According to ML-r2SCAN+SOC, LiScCl₄ (space group C2/m) has a conduction-band spin-splitting coefficient α of 0.000 eV Å.
According to ML-r²SCAN, BaHfSn₂S₇ (space group C2) has a magnitude of the hydrostatic piezoelectric coefficient dh of 3.8 pC/N.
At the ML-r²SCAN level, NdPdSb (space group Pnma) shows a binding energy per atom relative to free atoms (SOC included) of 4.7 eV per atom.
At the ML-r²SCAN level, RbMgGe2I3O13 (space group P21/m) (at 300 K) shows a 90% thermal conductivity accumulation frequency of 191 1/cm.
At the ML-r2SCAN+rVV10 level, BaHgS₂ (space group Imm2) (300 K) shows a lattice thermal diffusivity of 0.8 mm²/s.
At the ML-r²SCAN level, Rh₅ScSi₃ (space group P6₃/mcm) shows an optical absorption per unit volume of a small spherical particle in water between 700 and 1350 nm of 5.3 μm²/μm³.
At the ML-r²SCAN level, ScGaSn₂ (space group P4/mmm) shows a hyperbolic bandwidth of 0.00 eV.
According to ML-r2SCAN+rVV10, LiRbGa₂I₈ (space group R3̄) has a cohesion energy of 2.6 eV per atom.
At the ML-r²SCAN level, the (101̄0) facet of In₅C₃N (space group P6₃mc) shows an estimated E_gap at the surface of 0.1 eV.
At the ML-r2SCAN+U level, NaGaCr₂O₄ (space group I4̄2m) shows an energy separation to the next valence band of the same spin of 0.24 eV.
According to ML-r²SCAN, ordered Sr₀.₅Ca₀.₅Mg₂ (space group P4₂/mmc) has an interband ε2 at 1.25 eV of 20.
According to ML-r²SCAN, TiAl₂InGa (space group I2₁3) has an electronic density of states at the Fermi level N(EF) of 0.39 per eV per atom.
At the ML-r2SCAN shifted to the HSE06 gap+SOC level, KFeP₄O₁₂ (space group P2₁/c) shows a zero-frequency electronic birefringence Δn(0) of 0.024.
According to ML-r²SCAN, Na₂NiN (space group P3̄m1) has an energy of the lowest non-ferromagnetic order relative to the ferromagnetic state of -10 meV per magnetic atom.
According to ML-r2SCAN shifted to the HSE06 gap, NaCuSe (space group P4/nmm) has a theoretical maximum power conversion efficiency of a 0.5 μm thick solar cell from direct absorption of 31 %.
According to ML-r²SCAN, Hf3Zr2Al2 (space group C2/m) has an electronic density of states at the Fermi level N(EF) of 0.8 per eV per atom.
At the ML-r2SCAN+rVV10 level, Gd₂H₂IBr₃ (space group P3m1) shows a hole eff. mass (ab plane) of 1.6 mₑ.
At the ML-r²SCAN level, In₁₂Ni₇Pt (space group P2/c) shows an average interband ε₂ between 800 and 2500 nm of 38.
According to ML-r²SCAN, La₅Ni₂In (space group I4/mcm) has a spin polarization of the current of -3 %.
At the ML-r²SCAN level, Sr₃(LaO₃)(PO₄) (space group P6₃mc) shows a conduction-band effective mass parallel to the ab plane of 0.6 mₑ.
At the ML-r²SCAN level, NaNi₂P₂ (space group I4/mmm) shows a bulk modulus (K) of 92 GPa.
At the ML-DD-RSH-CAM level, V on Ta's site in LiTaO3 (space group R3c) (remark: further charges may be stable) shows a charge-state transition level (+/0) under the CBM of 4.2 eV.
At the ML-r2SCAN with HSE06 band edges level, a Sn self-interstitial (Snᵢ) in SrSnO₃ (space group P2₁2₁2₁) (optimal growth conditions for forming the defect) (remark: further charges may be stable) shows an E_form at the VBM (q = 0) of 6.0 eV.
At the ML-r²SCAN level, Mg₄VGa₅ (space group P4/mmm) shows an elastic constant C44 of 42 GPa.